Surrogate-model predictions

[ML-estimated HSE06] diamond cubic Si, vanadium interstitial next to potassium at a substitutional site (remark: shallow levels aren't counted): charge-state transition level (+/2+) referenced to the VBM = 0.11 eV
[estimated HSE06] monoclinic HfO2, nitrogen interstitial next to the lithium interstitial (remark: shallow levels aren't counted): charge-state transition level (2-/0) referenced to the VBM = 3.43 eV
[estimated HSE06] θ-Al2O3, nitrogen interstitial next to aluminum-site calcium (remark: shallow levels aren't counted): charge-state transition level (-/0) referenced to the VBM = 3.03 eV
[surrogate HSE06] 4H-SiC [P63mc, hexagonal], carbon-site phosphorus next to carbon-site gold (remark: shallow levels aren't counted): charge-state transition level (+/2+) referenced to the VBM = 0.57 eV
[estimated HSE06] wurtzite AlN, sodium interstitial next to aluminum-site tantalum (remark: shallow levels aren't counted): charge-state transition level (-/0) referenced to the VBM = 4.84 eV
[ML-predicted HSE06] wurtzite GaN [P63mc, hexagonal], fluorine interstitial next to gallium-site yttrium (remark: shallow levels aren't counted): charge-state transition level (-/0) referenced to the VBM = 0.63 eV
[ML-HSE06] beta-Ga2O3, fluorine interstitial next to oxygen-site chlorine (remark: shallow levels aren't counted): charge-state transition level (0/+) referenced to the VBM = 0.78 eV
[surrogate HSE06] quartz (SiO2) [P3221, trigonal], silicon-site rhenium next to silicon-site carbon (remark: shallow levels aren't counted): charge-state transition level (2+/3+) referenced to the VBM = 0.75 eV
[surrogate HSE06] baddeleyite (ZrO2), vanadium interstitial next to a native oxygen interstitial (remark: shallow levels aren't counted): charge-state transition level (-/0) referenced to the VBM = 3.75 eV
[estimated HSE06] monoclinic HfZrO4 [Pc, monoclinic], zirconium-site calcium next to hafnium-site boron, alloy with ordered site occupancy (remark: shallow levels aren't counted): charge-state transition level (0/+) referenced to the VBM = 0.86 eV
[ML-estimated HSE06] bixbyite In2O3 [Ia-3], La on In's site next to Y on In's site (remark: shallow levels aren't counted): charge-state transition level (0/+) referenced to the VBM = 0.41 eV
[surrogate HSE06] 2H-WSe2, tungsten-site rhenium next to selenium-site fluorine (remark: shallow levels aren't counted): charge-state transition level (0/+) referenced to the VBM = 0.59 eV